Calculated results with some random noise added

* α-quartz germanium oxide, Sn_{i} diffusion, q = +2: approximate HSE migration energy barrier along the [0 0 1] direction 0.01 eV
* CuAu-type In0.5Ga0.5As, pair made of carbon replacing arsenic and carbon replacing arsenic (C_{As}–C_{As}), ordered alloy: approximate HSE complex binding energy (energy released on pairing) for (C_{As}–C_{As})²⁺ from C_{As}¹⁻ + C_{As}¹⁻ + 4 h⁺ 1.72 eV